Read every value below as a machine-learned estimate of what the stated method would give, not as a calculation or measurement. Some random noise has been added.

The segregation energy (negative when the best interface site is more stable than a site inside the semiconductor) that ML-estimated r2SCAN assigns to the HfGe₂/Si(110) heterointerface hosting one N atom in an interstitial position (remark: an idealized interface) is -1.76 eV.
This section concerns an interface between Pt and Ge(111) containing F at an interstitial site (remark: an idealized interface), whose best-site segregation energy in ML-estimated r2SCAN is -0.5 eV.
The segregation energy per dopant atom that ML-estimated r2SCAN assigns to the CaSi/Si(110) interface with a single Cr interstitial (remark: an idealized interface) is -0.75 eV.
Method: ML-estimated r2SCAN; property: interface segregation energy; structure: In at a site normally held by Si at the interface that SiGe(001) forms with Cr₃Ge (remark: an idealized interface); value: -1.3 eV.
Note on the Co interstitial at the interface that Si(110) forms with Ni₂Ge (Co2Si type) (remark: an idealized interface): best-site segregation energy (interface minus semiconductor interior) with ML-estimated r2SCAN is -2.0 eV.
Q: What is the ML-estimated r2SCAN dopant segregation energy for the Zn interstitial at the YZn/SiGe(001) interface (remark: an idealized interface)? A: -1.7 eV.
For reference, the ML-estimated r2SCAN best-site segregation energy (interface minus semiconductor interior) for an interstitial Li atom where Rh₂Sn (relaxed from COD 1522864) meets Si(111) (remark: an idealized interface) is -1.1 eV.
In the ML-estimated r2SCAN description of a substitutional Al atom at the interface between Zr (hcp) and Si(111) (remark: an idealized interface), the segregation energy (best interface site versus semiconductor bulk, negative values favour pile-up) is -1.6 eV.
Applied to a single In atom replacing Si where ScAl₃ (Cu3Au type) meets Si(110) (remark: an idealized interface), ML-estimated r2SCAN gives the segregation energy (minimum dopant energy over interface sites minus its energy within the semiconductor) as about -1.54 eV.
